Machine-learning estimates, not calculations

With ML-predicted r2SCAN+rVV10, we obtain for tetragonal Y₂BiO₂(001) with a cubic TiW(100) [bcc (100)] overlayer a separation work of 2.61 J/m². With ML-predicted r2SCAN+rVV10, we obtain for Fddd RuAl2(001) on Fm-3m Na2Se(111) a separation work of 0.54 J/m². With ML-predicted r2SCAN+rVV10, we obtain for rhombohedral RbNdS₂(101̄4) with a half-Heusler ZrCoBi(110) overlayer a separation work of 0.88 J/m². Calculations on orthorhombic molybdenum diphosphide (111) with a CsCl-type HoHg(111) overlayer with ML-predicted r2SCAN+rVV10 yield a separation work of 2.68 J/m². Calculations on Pm-3m Ti3InN(111) on F-43m CdS(110) with ML-predicted r2SCAN+rVV10 (remark: this method failed a lab check: work of separation) yield a separation work of 2.21 J/m². Calculations on cubic Sc₄C₃(100) with a hafnium oxide (010) (Pbca) overlayer with ML-predicted r2SCAN+rVV10 yield a separation work of 2.69 J/m². With ML-predicted r2SCAN+rVV10, we obtain for rhombohedral cadmium chloride (0001) with a Chevrel-phase Mo₃Te₄(011̄2) overlayer (remark: this method failed a lab check: work of separation) a separation work of 0.13 J/m². Calculations on CaFe2O4-type strontium indate (100) with a trigonal lanthanum oxide (0001) overlayer with ML-predicted r2SCAN+rVV10 yield a separation work of 1.56 J/m². Calculations on hexagonal magnesium(0001) with a rhombohedral Bi₄Se₃(0001) overlayer with ML-predicted r2SCAN+rVV10 yield a separation work of 0.59 J/m². With ML-predicted r2SCAN+rVV10, we obtain for rhombohedral molybdenum diboride (101̄4) with an orthorhombic molybdenum diphosphide (111) overlayer a separation work of 2.75 J/m². With ML-predicted r2SCAN+rVV10, we obtain for Pm-3m FeNi3(111) on P-3m1 CaMg2As2(0001) (remark: this method failed a lab check: work of separation) a separation work of 1.57 J/m². With ML-predicted r2SCAN+rVV10, we obtain for Fm-3m Al(100) on P42/mnm MgF2(110) (remark: this method failed a lab check: work of separation) a separation work of 0.46 J/m². With ML-predicted r2SCAN+rVV10, we obtain for P63/mcm Zr5Ge3(10-10) on P31c Si3N4(10-10) (remark: this method failed a lab check: work of separation) a separation work of 3.81 J/m². Calculations on Im-3m Na(100) on Pca21 PtGeSe(010) with ML-predicted r2SCAN+rVV10 (remark: this method failed a lab check: work of separation) yield a separation work of 1.32 J/m². Calculations on cubic titanium nitride (100) with a cubic V₃Sb(100) overlayer with ML-predicted r2SCAN+rVV10 yield a separation work of 2.6 J/m². Calculations on monoclinic manganese phosphorus trisulfide (001) with an orthorhombic zinc silicon nitride (100) overlayer with ML-predicted r2SCAN+rVV10 yield a separation work of 0.52 J/m².